Surrogate-model predictions

estimated hybrid DFT (HSE06) run on ferroelectric orthorhombic hafnia, magnesium–lutetium defect pair (Mg_Hf–Lu_Hf) (remark: shallow levels aren't counted) finished: trap depth Ec − Et (+/0) = 5.45 eV
ML-predicted hybrid DFT (HSE06) run on 4H-silicon carbide, complex formed by nickel at an interstitial site and a vanadium-for-silicon substitution (remark: shallow levels aren't counted) finished: trap level Et − Ev (+/0) = 1.22 eV